Estimates, from a fitted model

For each compound: ML-estimated average volume per atom [Å³]; ML-estimated highest optical phonon frequency [cm⁻¹]; ML-estimated formation enthalpy [eV/at.]; ML-estimated total thermal conductivity [W/(m K)]; ML-estimated Debye characteristic temperature [K]
PrCuTeO, 19.8, 407, -2.0, 2.19, 234
Ge0.08Zr0.92Se2, 25, 267, -1.4, 3.68, 219
KAlBP2HO9, 11.1, 1900, -2.6, 2.30, 560
SrLiSbSe3, 26, 301, -1.2, 0.71, 208
Na2CoSe2O6 (space group P2_12_12_1), 13.6, 822, -1.4, 1.60, 344
HfO5, 13.4, 1218, -1.8, 3.15, 308
NaCaSbSe4, 28, 262, -1.0, 0.93, 185
CaNbH6, 9.2, 1860, -0.27, 10.0, 455
CeGaAu (space group P21/c), 22, 184, -0.77, 4.62, 204
Ce3Mg2As6, 23, 272, -1.2, 1.67, 265
Rb2Gd2Pt, 38, 137, -0.40, 4.17, 129
LiNdPtO3, 12.7, 621, -2.3, 3.40, 364
Sr4Bi3O9, 17.3, 584, -2.2, 1.61, 281
SrH5C2O4Cl, 11.1, 3273, -1.3, 1.17, 331
ScClO, 17.9, 604, -3.3, 8.3, 358
Ho11Ga6Ge4, 23, 226, -0.8, 5.9, 289
CsCa2Br5, 37, 219, -2.3, 0.73, 144
Ba3Tm2P4S16, 25, 593, -1.4, 0.95, 242
Rb2SrMgP2O8, 13.9, 1087, -2.9, 1.71, 439
EuTaO3, 13.1, 566, -3.2, 11.1, 410
Na3LaC3S9 (space group Ama2), 22, 1080, -0.80, 1.04, 229
CsTiMnP3O12, 14.1, 1206, -2.6, 2.30, 443
CoH4Pb2(IO2)2, 17.1, 2470, -1.0, 0.97, 183
KNdGeO3, 17.7, 676, -2.5, 1.56, 305